Estimated by a model fitted to DFT

YbPd (110) on CoPt (101) was studied in surrogate r2SCAN+rVV10, where its work of separation equals 2.8 J/m².

Ho₂O₂Se (0001) on Bi₂Te₂S (0001) was studied in surrogate r2SCAN+rVV10, where its work of separation equals 0.3 J/m².